Values estimated by a neural network for possibly hypothetical materials.

[ML-r2SCAN with HSE06's shift] amorphous B57Si33P10 oxide (remark: a learned potential made the glass; this method failed a lab check): predicted Tauc band gap = 8.0 eV
[ML-r2SCAN with HSE06's shift] a-GeSbSe (atomic ratio Ge:Sb:Se = 26:29:45) (remark: a learned potential made the glass; this method failed a lab check): predicted Tauc band gap = 0.7 eV
[ML-r2SCAN with HSE06's shift] a-GeTeS (atomic ratio Ge:Te:S = 24:49:27) (remark: a learned potential made the glass; this method failed a lab check): predicted Tauc band gap = 0.8 eV
[ML-r2SCAN with HSE06's shift] a-In–Hf–Sr–O (27 at.% In, 7.1 at.% Hf, 5.6 at.% Sr and 60.3 at.% O) (remark: a learned potential made the glass; this method failed a lab check): predicted Tauc band gap = 2.8 eV
[ML-r2SCAN with HSE06's shift] a-Zr–Te–O (30.3 at.% Zr, 3 at.% Te and 66.7 at.% O) (remark: a learned potential made the glass; this method failed a lab check): predicted Tauc band gap = 4.6 eV
[ML-r2SCAN with HSE06's shift] amorphous Mo58La42 oxide (remark: a learned potential made the glass; this method failed a lab check): predicted Tauc band gap = 4.2 eV
[ML-r2SCAN with HSE06's shift] a-InMgSe (atomic ratio In:Mg:Se = 54:8:38) (remark: a learned potential made the glass; this method failed a lab check): predicted Tauc band gap = 0.7 eV
[ML-r2SCAN with HSE06's shift] a-SiAsSe (atomic ratio Si:As:Se = 32:34:34) (remark: a learned potential made the glass; this method failed a lab check): predicted Tauc band gap = 1.7 eV
[ML-r2SCAN with HSE06's shift] a-Si–B–Ba–O (27.2 at.% Si, 5.9 at.% B, 1.7 at.% Ba and 65.1 at.% O) (remark: a learned potential made the glass; this method failed a lab check): predicted Tauc band gap = 7.4 eV
[ML-r2SCAN with HSE06's shift] a-Si–Zr–O–N (32.2 at.% Si, 6.6 at.% Zr, 28.8 at.% O and 32.5 at.% N) (remark: a learned potential made the glass; this method failed a lab check): predicted Tauc band gap = 3.7 eV
[ML-r2SCAN with HSE06's shift] amorphous Si50Zn29Y16Na5 oxide (remark: a learned potential made the glass; this method failed a lab check): predicted Tauc band gap = 5.0 eV
[ML-r2SCAN with HSE06's shift] a-Hf–Al–Nb–Si–O (17.8 at.% Hf, 9.6 at.% Al, 4.1 at.% Nb, 2.7 at.% Si and 65.8 at.% O) (remark: a learned potential made the glass; this method failed a lab check): predicted Tauc band gap = 4.5 eV